# Properties predicted by machine learning for known or invented materials (not calculations)

We ran ML-r2SCAN+rVV10 on a neutral As-site vacancy (V$_{\mathrm{As}}$) in ZrAs$_{2}$S$_{7}$ (Fddd) (As-rich chemical potentials) and found that its formation energy is 1.74 eV.